ML-r2SCAN+rVV10 with HSE06 band edges gives the Ni(111)/rock salt-type KCl(001) interface an electron barrier of 2.65 eV.

ML-r2SCAN predicts that orthorhombic Nb5Zn [Cmmm, no. 65] has a shear modulus of 44.5 GPa.

ML-r2SCAN gives the monoclinic GeLiSbSe3 (10-1) surface [P21, no. 4] (from the bulk band edges) an ionization energy of 4.92 eV.

ML-PBEsol gives a neutral C vacancy defect (Vac(C)) in hexagonal CCrMgTa [P63mc, no. 186] (C-rich conditions) a defect formation energy of 2.50 eV.

ML-r2SCAN with HSE06's shift predicts that amorphous Te0.34S0.29Sb0.19Ge0.18 (remark: a learned potential made the glass; this method failed a lab check) has a predicted Tauc gap of 0.96 eV.

ML-r2SCAN predicts that the tetragonal AuBa4Ga (311) surface [P4/mmm, no. 123] has a surface energy of 0.41 J/m2.

ML-HSE06+SOC predicts that a ZnSe/GaAsSb (Sb content 18.75%) heterostructure, (001) orientation, at the in-plane lattice constant of GaAs (remark: this method failed a lab check) has an electron barrier from the first layer into the second of -0.10 eV.

ML-r2SCAN predicts that a neutral Au vacancy defect (Vac(Au)) in hexagonal Au5Mo [P6322, no. 182] (Au-rich conditions) has a defect formation energy of 0.59 eV.